{"compound": "BaSe₃", "space_group": "P4̄2₁m", "system": "N_Se", "method": "ML-HSE", "remark": "further charges may be stable", "transition level ε(0/−) measured from the VBM [eV]": 1.15}
{"compound": "TlLuMo₂O₈", "space_group": "P2₁/c", "system": "(0 1 0) surface plane, from the bulk band edges", "method": "ML-HSE", "ionization energy [eV]": 7.60}